Estimates only: a machine-learned model predicted what each named method would give, and no value below is a calculation or measurement. Some random noise has been added.

Next is Al(001) on polar orthorhombic hafnia-type ZrO2(100) with 10.7 atoms of Si per square nanometre where the two meet (remark: this method failed a lab check: a work of adhesion's change between two substrates), where ML-predicted r2SCAN+rVV10 puts the film-substrate work of separation (including relaxation, with the impurity remaining on the surface where it is more stable) at about 1.0 J/m2.
The predicted relaxed work of separation (impurity left on the energetically preferred surface) for Zn(0001) on molybdenum disilicide-type MoSi2(110) with C at 1/3 monolayer coverage where the two meet (remark: this method has passed no lab check, and failed one on pairs that react), using ML-predicted r2SCAN+rVV10, is about 1.73 J/m².
The ML-predicted r2SCAN+rVV10 data give the relaxed separation work (lower of the values for leaving the impurity on the film or on the substrate) for Al(001) bonded to C40-type TaSi2(0001) with S impurities at 4.1e14 cm⁻² in between (remark: this method has passed no lab check, and failed one on pairs that react) as 1.86 J/m2.
Here the relaxed adhesion energy (work per area to split the interface, minimized over which surface keeps the impurity) for the Rh(111)/WO3(010) (monoclinic tungsten trioxide structure) junction incorporating 7.2 C atoms per square nanometre (remark: this method failed a lab check: a work of adhesion's change between two substrates) is given by ML-predicted r2SCAN+rVV10 as 0.7 J/m2.
The ML-predicted r2SCAN relaxed work of adhesion for a film of NiAl(110) on ζ-Fe2N-type Mo2C(111) with 1.1e15 atoms/cm² of N at the interface (remark: not checked against measurements) is 1.7 J/m2.
